# Learned estimates of DFT results for possibly hypothetical materials (not calculations)

ML-r²SCAN run on Li4Be3(NbO4)3Cl [P-43n] finished: ΔHf = -2.72 eV/atom
ML-r²SCAN run on Sr7H12Cl2 [P-6] finished: ΔHf = -0.98 eV/atom
ML-r²SCAN run on K3InO3 [P2_1/c, #14] finished: ΔHf = -1.57 eV/atom
ML-r2SCAN+U run on Ba2MnTiO6 [Fm-3m] finished: ΔHf = -2.95 eV/atom